Surrogate-model predictions for possibly hypothetical materials (not simulated directly):

We ran ML-r2SCAN meta-GGA on a neutral Os vacancy in Hf5Os6Ga2 (space group I4/mmm) (Os-rich) and found that its formation enthalpy is 1.15 eV.